{"compound": "PdCoO2(0001)/KNbO3(100) junction", "method": "ML-r2SCAN+rVV10", "remark": "this method failed a lab check", "W_sep [J m-2]": 1.09}
{"compound": "C2/m Ta2Te3(20-1) on Fm-3m BaO(100), fit 2", "method": "ML-r2SCAN+rVV10", "remark": "this method failed a lab check", "W_sep [J m-2]": 0.40}